ML estimates for possibly hypothetical materials:

We ran ML-r2SCAN meta-GGA on zinc molybdenum nitride (ZnMoN2) (P3m1, no. 156) and found that its estimated band gap Eg is 0.1 eV.
We ran ML-r2SCAN meta-GGA on calcium copper germanide (CaCu6Ge2) (C2/m, no. 12) and found that its estimated band gap Eg is 0.0 eV.
We ran ML-r2SCAN meta-GGA on intermetallic Cr2FeRh6 (Fmmm, no. 69) and found that its estimated band gap Eg is 0.0 eV.
We ran ML-r2SCAN meta-GGA on K3Rb3Zn2Pd2O8 (Cmcm) and found that its estimated band gap Eg is 1.3 eV.